Surrogate-model predictions

Calculations on HfC (100) on top of Ag (111) with ML-r2SCAN+rVV10 yield a work of separation (WoS) of 1.61 J/m2.